Sc3Ru4Ga (P4/mmm) by ML-DFT-r2SCAN -> RMS Fermi velocity 4.7 ×10⁵ m/s